A fitted model's guesses for real and hypothetical materials (not simulated directly).

Calculations on a-Ge$_{24}$Ga$_{13}$Te$_{63}$ with ML-r2SCAN+rVV10 (remark: a learned potential made the glass) yield a formation energy of -0.05 eV atom⁻¹.
Calculations on amorphous As14Se59Ta27 with ML-r2SCAN+rVV10 (remark: a learned potential made the glass) yield a formation energy of -0.66 eV atom⁻¹.
Calculations on amorphous Se77Bi16Si7 oxide with ML-r2SCAN+rVV10 (remark: a learned potential made the glass) yield a formation energy of -1.24 eV atom⁻¹.
Calculations on amorphous 85.7ZrO$_{2}$-5.8La$_{2}$O$_{3}$-8.5BaO (mol%) with ML-r2SCAN+rVV10 (remark: a learned potential made the glass) yield a formation energy of -3.67 eV atom⁻¹.